Surrogate-model predictions

ML-HSE06 hybrid DFT gives Se interstitial migration in rhombohedral Al₂O₃ [R-3c, #167] (corundum, +2 charge state) a migration barrier of 2.37 eV.